# Output of a DFT surrogate (not first-principles results)

According to ML-DFT-r2SCAN, Y3Mo on amorphous Al2O3 (remark: a learned potential made the glass; this method failed a lab check) has an effective work function of 3.4 eV.
At the ML-DFT-r2SCAN level, a Ga$_3$Ru electrode on amorphous Al$_2$O$_3$, interfacial oxygen 4.5 nm⁻² (remark: a learned potential made the glass; this method failed a lab check) shows an effective work function of 4.6 eV.